Throughout this document, values are a machine-learned model's estimates of what the named functional would produce, not calculations or measurements. Some random noise has been added.

Property: binding energy (positive if they attract) (between neutral defects); system: the Sc(i)–Ru(i) center in rutile SnO2; surrogate DFT-HSE06 value: -0.9 eV.
According to surrogate DFT-HSE06, the E_bind (positive means attraction) for neutral defects for a vacancy on the calcium sublattice adjacent to a lithium substitutional on calcium in fluorite calcium difluoride equals -0.1 eV.
The pair binding energy (neutral defects, energy released on pairing) that surrogate DFT-HSE06 assigns to the S_Se–S_i pair in cubic ZnSe is 0.75 eV.
Note that the surrogate DFT-HSE06 binding energy (positive means attraction) for neutral pair from neutral constituents for interstitial Fe next to interstitial Pd in MgO (Fm-3m) is about 2.66 eV.
